Estimates for ideal, clean interfaces

* film of CdCN₂(01-12) on YAlO₃(001): ML-predicted r2SCAN+rVV10 interface separation energy 1.54 J m⁻²
* film of In₆WO₁₂(12-3-1) on ZnF₂(110): ML-predicted r2SCAN+rVV10 interface separation energy 1.12 J m⁻²
* film of NbTe₂(20-1) on ScPd₃(111): ML-predicted r2SCAN+rVV10 interface separation energy 1.62 J m⁻²
* P21/m ZrS3(001) on R-3m Bi2Se3(0001): ML-predicted r2SCAN+rVV10 interface separation energy 0.27 J m⁻²